Y6Mn3ZnSe13 [Fd-3m] was studied in ML-r²SCAN+rVV10, where its mean κ$_{lat}$ at room temperature with no phonon–isotope scattering (r2SCAN phonon BTE) equals 3.04 W/(m·K). Within ML-r²SCAN+rVV10, CaHgCd$_{2}$S$_{4}$ [I-42m] is found to have a mean κ$_{lat}$ at room temperature with no phonon–isotope scattering (r2SCAN phonon BTE) of 1.38 W/(m·K). dipraseodymium trioxide [P-3m1] (at 300 K) was studied in ML-DFT (r2SCAN), where its lattice thermal conductivity without isotope scattering equals 5.4 W/(m·K). RuSi3O8 [Cmmm] (temperature: 300) was studied in ML-DFT (r2SCAN), where its mean κ$_{lat}$ at room temperature with no phonon–isotope scattering (r2SCAN phonon BTE) equals 53 W/(m·K). Within ML-DFT (r2SCAN), Hf$_{2}$N$_{2}$S [Immm] (at 300 K) is found to have a lattice thermal conductivity without isotope scattering of 15.5 W/(m·K). Within ML-r²SCAN+rVV10, ThLiCsSe$_{3}$ [P-1] (at 300 K) is found to have a lattice thermal conductivity without isotope scattering of 1.24 W/(m·K). MgSn(PO4)2 [C2/m] (at 300 K) was studied in ML-DFT (r2SCAN), where its lattice thermal conductivity without isotope scattering equals 8.5 W/(m·K). Within ML-DFT (r2SCAN), sodium erbium tetrafluoride [P3] (temperature: 300) is found to have a mean κ$_{lat}$ at room temperature with no phonon–isotope scattering (r2SCAN phonon BTE) of 2.28 W/(m·K). Within ML-DFT (r2SCAN), WInKO$_{4}$BrCl [P-1] is found to have a mean κ$_{lat}$ at room temperature with no phonon–isotope scattering (r2SCAN phonon BTE) of 0.64 W/(m·K). Ba$_{2}$OF$_{2}$ [P2$_{1}$/c] (at 300 K) was studied in ML-r²SCAN+rVV10, where its lattice thermal conductivity without isotope scattering equals 2.03 W/(m·K). Within ML-r²SCAN+rVV10, BaGa2GeS6 [P3] (at 300 K) is found to have a lattice thermal conductivity without isotope scattering of 1.17 W/(m·K). Within ML-r²SCAN+rVV10, Ga$_{2}$ZnSe$_{2}$S$_{2}$ [C2] (at 300 K) is found to have a lattice thermal conductivity without isotope scattering of 11.6 W/(m·K). TaNa$_{5}$O$_{5}$ [C2/m] (at 300 K) was studied in ML-DFT (r2SCAN), where its lattice thermal conductivity without isotope scattering equals 4.2 W/(m·K). Within ML-r²SCAN+rVV10, CdRbKSiSe$_{4}$ [I222] is found to have a mean κ$_{lat}$ at room temperature with no phonon–isotope scattering (r2SCAN phonon BTE) of 0.92 W/(m·K). Ag2MgSiTe3S [Cm] (at 300 K) was studied in ML-r²SCAN+rVV10, where its lattice thermal conductivity without isotope scattering equals 0.78 W/(m·K). HfAl$_{4}$O$_{8}$ [C2/m] was studied in ML-DFT (r2SCAN), where its mean κ$_{lat}$ at room temperature with no phonon–isotope scattering (r2SCAN phonon BTE) equals 17.3 W/(m·K).